According to ML-DFT-r2SCAN, a (10-11)-oriented surface of trigonal Y<sub>3</sub>Pt<sub>4</sub>Si<sub>6</sub> (space group P-3m1) has a vacuum work function of 3.96 eV.